Estimates, from a fitted model

# ML-estimated lattice thermal conductivity [W/(m K)]; ML-estimated shear modulus μ [GPa]
Ca3Mg6CrSb7 = 1.64, 27.4
Sr5Ga2Sb6 = 0.96, 22.8
Ca5Ga2Sb6 = 1.20, 25.2
NiSO = 12.0, 54
BaIn2Sb2 = 1.79, 22.0
La0.89Fe4Sb11.82Ce0.2 = 1.45, 59
SiTe3Cl = 1.13, 10.2
Ce0.9La0.1RhIn5 = 2.62, 42.2
CoNiSb6 = 3.83, 47.6
InAgP = 1.17, 27.5
TiSeO [#164] = 3.54, 31.9
Co1.34BeFe0.66Ga = 9.0, 86
K2In3LiTe6 = 0.73, 11.4
RbSe3Cu5 = 0.62, 17.4
SrPdP = 4.05, 35.9
KInTe1.6S0.4 = 0.76, 11.6